Estimates only: a machine-learned model predicted what each named method would give, and no value below is a calculation or measurement. Some random noise has been added.

Our ML-estimated HSE06 estimate of the pair stabilization energy (energy saved by combining two neutral defects into a neutral complex) for H occupying one O site and the Ru-on-La substitution on neighbouring sites in La2O3 (P-3m1) is 0.3 eV.
We report the ML-estimated HSE06 defect-defect binding energy for Re occupying one W site and one Br atom in place of a host Se atom on neighbouring sites in monolayer WSe2 (remark: all defects neutral) as 1.4 eV.
The ML-estimated HSE06 functional places the neutral binding energy (referenced to the two isolated neutral defects, positive if pairing is favoured) for bulk 2H-WSe2 containing the O_i defect and the In-on-W substitution as nearest neighbours at 1.05 eV.
For the pair binding energy (neutral charge states, negative if unbound) for an extra Au atom on the monolayer as a nearest neighbour of Cl substituting for S in monolayer MoS2, the ML-estimated HSE06 value is 2.49 eV.
